Rough figures, taken from calculations and perturbed at random

- 4H-silicon carbide, missing Si atom neighboring an As dopant on a Si site: approximate DFT-HSE06 (remark: As_Si–v_Si can rearrange into a lower defect) (-2/-3) level relative to the valence band maximum 2.68 eV
- cubic zinc sulphide, interstitial H atom: approximate DFT-HSE06 (+1/-1) level relative to the valence band maximum 2.03 eV
- hafnia (HfO<sub>2</sub>) (No. 29), interstitial H atom neighboring a Mg dopant on a Hf site: approximate DFT-HSE06 (remark: the host may rearrange around Mg_Hf–H_i(+1)) (+1/-1) level relative to the valence band maximum 0.72 eV